Surrogate-model predictions

[ML-estimated HSE06] InGaZnO4 (P2/m), Mg_Ga-Ti_In complex, an ordered alloy: pair binding energy (Mg_Ga(-1) + Ti_In(+1) → Mg_Ga–Ti_In(0)) = 0.41 eV
[estimated HSE06] wurtzite GaN, complex of a K interstitial and an extra, interstitial K atom: reaction energy gain for K_i(+1) + K_i(+1) → K_i–K_i(+2) = -0.31 eV
[surrogate HSE06] fluorite CeO2, Cd on Ce's site next to Si on Ce's site: binding energy for all-neutral constituents = 0.81 eV
[surrogate HSE06] alpha-Al2O3 (R-3c), nearest-neighbor pair of a V_Al vacancy and P at an O site: stabilization energy of the pair in P_O(+2) + v_Al(-3) → P_O–v_Al(-1) = 4.06 eV
[estimated HSE06] monoclinic Ga2O3, O_Ga-Ga_i complex: binding energy for all-neutral constituents = 6.46 eV
[ML-HSE06] quartz-type GeO2, Ag substituting for Ge adjacent to substitutional S on the O site: binding energy, neutral complex from neutral partners = 3.52 eV
[ML-predicted HSE06] 4H-SiC (P63mc), first-neighbour pair formed by Te occupying one C site and the Sb-on-Si substitution: charge-neutral pair binding energy = 0.11 eV
[surrogate HSE06] monoclinic HfO2, nearest-neighbour pair of the Ni_i defect and Sn substituting for Hf: energy released by the reaction Sn_Hf(0) + Ni_i(+1) → Sn_Hf–Ni_i(+1) = 0.2 eV